ML-DFT-r2SCAN predicts that NaLa7Bi4Sb4Pt8 (space group P-6m2) has a bulk modulus of 84 GPa.